Neural-network predictions for known or invented materials (not simulated directly)

| compound | space group | functional | B [GPa] |
|---|---|---|---|
| Li4Sb3NbO12 | R3 | ML-r²SCAN | 134 |
| CaRaBiInO₆ | #134 | ML-r²SCAN | 130 |
| Y8Co3Ir4Os | P21/m | ML-r²SCAN | 106 |
| Rb5ErHfMo6O24 | R-3c | ML-r²SCAN | 29 |
| CdInF5 | P-6m2 | ML-r²SCAN | 93 |
| C₂₀H₂₈CoLi₂O₂₆ | #2 | ML-r2SCAN+U+rVV10 | 20 |
| Na₇Mn₂Ag₇Te₉ | #2 | ML-r²SCAN | 32 |
| Ba₂SrSi₆O₁₂P₂ | #147 | ML-r²SCAN | 67 |
| Sr₂YHoSi₂Au₂ | #99 | ML-r²SCAN | 58 |
| Mo3RuSe4S4 | P-6m2 | ML-r2SCAN+rVV10 | 40 |
| V₄SiN₂ | #63 | ML-r²SCAN | 238 |
| Zr₂Zn₃Au₃ | #44 | ML-r²SCAN | 133 |
| GaPt7 | Fm-3m | ML-r²SCAN | 255 |
| Ca₆La₉Mn₃Cu₂Pt₂₇ | #147 | ML-r²SCAN | 118 |
| MnNi₁₂SnRh₁₀ | #71 | ML-r²SCAN | 216 |
| Li₅Ag₄Zn | #123 | ML-r²SCAN | 48 |